Machine-learning estimates, not calculations

Q: What does estimated DFT-HSE06 give for N on B's site next to Zr on B's site in h-BN (space group P63/mmc) (remark: shallow levels aren't counted)?
A: The charge-state transition level (+/2+) referenced to the VBM is 0.72 eV.

Task: estimate the ML-DFT-HSE06 result for a nearest-neighbor Zn(Zr)–Ta(Hf) pair in ordered Hf0.5Zr0.5O2 (space group Pc, #7) (long-range-ordered alloy) (remark: shallow levels aren't counted).
Answer: charge-state transition level (2-/-) referenced to the VBM 5.01 eV

Q: What does ML-estimated DFT-HSE06 give for a vanadium interstitial defect neighboring the oxygen vacancy in theta-Al2O3 (space group C2/m, #12) (remark: shallow levels aren't counted)?
A: The charge-state transition level (0/+) referenced to the VBM is 5.01 eV.

Task: estimate the ML-predicted DFT-HSE06 result for a nearest-neighbor P(Si)–Na(C) pair in 4H-SiC (remark: shallow levels aren't counted).
Answer: charge-state transition level (2+/3+) referenced to the VBM 0.21 eV

Task: estimate the ML-estimated DFT-HSE06 result for a nearest-neighbor Na(Zn)–C(O) pair in wurtzite ZnO (remark: shallow levels aren't counted).
Answer: charge-state transition level (0/+) referenced to the VBM 1.48 eV

Q: What does estimated DFT-HSE06 give for a nearest-neighbor Mn(i)–Si(Ca) pair in alpha-CaF2 (remark: shallow levels aren't counted)?
A: The charge-state transition level (4+/5+) referenced to the VBM is 2.15 eV.

Q: What does surrogate DFT-HSE06 give for a nearest-neighbor W(Hf)–Lu(Hf) pair in HfO2 (space group Pca21, #29) (remark: shallow levels aren't counted)?
A: The charge-state transition level (7-/5-) referenced to the VBM is 5.9 eV.

Q: What does estimated DFT-HSE06 give for Ti on Ge's site next to interstitial F in diamond-cubic Ge (space group Fd-3m) (remark: shallow levels aren't counted)?
A: The charge-state transition level (-/+) referenced to the VBM is 0.19 eV.